Rough figures, taken from calculations and perturbed at random

{"compound": "SnO", "space_group": "P4/nmm", "system": "Br migration by the interstitial mechanism, tetragonal, charge -1", "method": "approximate r2SCAN", "remark": "The lowest form's or the saddle's largest moves, in the smaller cell and then in HSE06, add up to over 0.8 Å, so HSE06's value is less sure", "migration barrier (within the (0 0 1) plane) [eV]": 0.39}
{"compound": "tin(IV) oxide", "space_group": "P4₂/mnm", "system": "interstitial beryllium (Beᵢ) diffusion, rutile, doubly positive", "method": "approximate r2SCAN", "migration barrier (along [0 0 1]) [eV]": 0.9}
{"compound": "hafnium dioxide", "space_group": "P2₁/c", "system": "interstitial silicon (Siᵢ) diffusion, monoclinic, net charge +4", "method": "approximate r2SCAN", "migration barrier (within the (1 0 0) plane) [eV]": 2.4}
{"compound": "gallium monophosphide", "space_group": "F4̄3m", "system": "interstitial manganese (Mnᵢ) diffusion, zinc-blende, doubly positive, unpaired electrons: 5", "method": "approximate r2SCAN", "migration barrier (in all three dimensions) [eV]": 0.69}